Surrogate-model predictions

ML-HSE06 predicts that a complex of Hf on the La site and interstitial N in hexagonal La2O3 (remark: shallow levels aren't counted) has a -1/-2 transition level relative to the CBM (downward) of 0.35 eV.
ML-predicted HSE06 gives one N atom in place of a host O atom as a nearest neighbour of P occupying one O site in monoclinic ZrO2 (remark: shallow levels aren't counted) an energy of the +1/0 transition below the conduction band bottom of 2.14 eV.
estimated HSE06 gives one Sc atom in place of a host Al atom in the first coordination shell of C substituting for Al in wurtzite AlN (remark: shallow levels aren't counted) a 0/-1 level below the conduction band minimum of 1.63 eV.
ML-HSE06 gives one As atom in place of a host Al atom in the first coordination shell of Hf occupying one Al site in α-Al2O3 (R-3c) (remark: shallow levels aren't counted) a depth of the -1/-2 level below the CBM of 1.05 eV.